Estimated by a model fitted to DFT

[estimated HSE06] silicon, Ag substituting for Si as a nearest neighbour of an interstitial N atom: binding energy with the Fermi level at mid-gap = 1.45 eV
[estimated HSE06] Hf0.5Zr0.5O2 in hafnia's polar orthorhombic form, with Hf and Zr in alternate (001) planes, substitutional Zn on the Hf site immediately neighbouring one Lu atom in place of a host Zr atom: charge-conserving binding energy for Lu_Zr(-1) + Zn_Hf(0) → Lu_Zr–Zn_Hf(-1) = 0.57 eV
[surrogate HSE06] SiGe, ordered as zinc blende (the real alloy is random), sulfur at a germanium site next to a selenium atom occupying a silicon site: defect-pair binding energy for S_Ge(0) + Se_Si(0) → S_Ge–Se_Si(0) = 1.66 eV
[ML-predicted HSE06] 4H-SiC, F occupying one C site as a nearest neighbour of a single Cl atom replacing C: stabilization energy of the pair in Cl_C(+3) + F_C(+1) → Cl_C–F_C(+4) = -0.14 eV
[ML-predicted HSE06] α-Al2O3 (R-3c), one Cd atom in place of a host Al atom in the first coordination shell of Fe at an interstitial site: E_B (neutral) = 4.73 eV
[ML-HSE06] rhombohedral LaAlO3, Si_Al substitution paired with Sn replacing a La atom: binding energy of the +2 complex = 0.02 eV
[ML-HSE06] hafnon, HfSiO4, C_O-Sr_Si pair: association energy for C_O(+2) + Sr_Si(-2) → C_O–Sr_Si(0) = 4.04 eV
[surrogate HSE06] CuAu-I ordered InGaAs2, first-neighbour pair formed by one F atom in an interstitial position and substitutional Ta on the Ga site, an ordered alloy: reaction energy gain for Ta_Ga(+2) + F_i(-1) → Ta_Ga–F_i(+1) = 0.84 eV
[estimated HSE06] BN (F-43m), complex of F substituting for N and a missing N atom: association energy for F_N(0) + v_N(+1) → F_N–v_N(+1) = 1.43 eV
[estimated HSE06] cubic Y2O3, copper replacing an yttrium atom paired with nitrogen substituting for oxygen: charge-conserving binding energy for Cu_Y(-1) + N_O(-1) → Cu_Y–N_O(-2) = 0.7 eV
[ML-estimated HSE06] orthorhombic Si2N2O, Zn on Si's site next to interstitial Mn: binding energy of the -1 complex = 2.4 eV
[surrogate HSE06] diamond-cubic Ge (Fd-3m), K_Ge substitution paired with an extra, interstitial Co atom: binding energy (positive if they attract) (K_Ge(-1) + Co_i(+1) → K_Ge–Co_i(0)) = 0.93 eV